film of Li(100) on Ag$_{3}$PS$_{4}$(110) by ML-r2SCAN+rVV10 with HSE06 band edges (remark: this method failed a lab check) -> Schottky barrier height for electrons 0.58 eV